Predictions of a model fitted to DFT for known or invented materials (not first-principles results):

compound  space group  method  result
LaSiBr  P3̄m1, No. 164  ML-DFT-r2SCAN  estimated band-gap energy 0.00 eV
Co₄AgO₁₀  P1, No. 1  ML-r²SCAN+U  hole eff. mass 5.2 m_0